Surrogate-model predictions (not calculations).

formula, symmetry, system, functional, remark, result
Sr24Hf5TcO36, Cm, (11-1) surface, ML-r²SCAN, -, ionization energy 2.7 eV
amorphous Ta42Ti30Nb22Bi6 oxide, -, -, ML-r²SCAN with HSE06's shift, a learned potential made the glass; this method failed a lab check, estimated optical band gap E_g from the Tauc plot 4.2 eV
Hf2Zr4CN2, P2/m, (20-1) surface, ML-r²SCAN+D4, -, workfunction 3.9 eV
C22H10N8PtS8, P-1, -, ML-r²SCAN+rVV10, -, shear modulus 6 GPa